NaAl2V3PO13 [Pm]
functional: ML-DFT-HSE06
high-frequency dielectric constant: 3.31

Ca2Mg3CdNiS7 [P2_12_12_1]
functional: ML-DFT-r2SCAN
high-frequency dielectric constant ε∞ (r2SCAN): 5.63